{"formula": "MgPd2ZnAl2", "sg": "P-3m1", "xc": "ML-DFT (r2SCAN)", "highest plasma frequency [eV]": 7.3}
{"formula": "Sc2NiSe2Ga", "sg": "Pm, monoclinic", "xc": "ML-DFT (r2SCAN)", "highest plasma frequency [eV]": 2.7}
{"formula": "Zr7Ta7TiBe37Mo2", "sg": "P-4m2, tetragonal", "xc": "ML-DFT (r2SCAN)", "highest plasma frequency [eV]": 2.9}
{"formula": "SrMg4Cu2", "sg": "P4_2/mnm, tetragonal", "xc": "ML-DFT (r2SCAN)", "highest plasma frequency [eV]": 5.5}